{"compound": "rhombohedral Nb3O6Ti", "space_group": "R3, #146", "system": "neutral O monovacancy, O-rich conditions", "method": "ML-DFT (r2SCAN)", "energy of formation [eV]": 5.86}
{"compound": "W(110) on BaO-ended BaZrO3(001) (cubic perovskite structure)", "method": "ML-r2SCAN+rVV10 with HSE06 band edges", "n-type Schottky barrier [eV]": 0.88}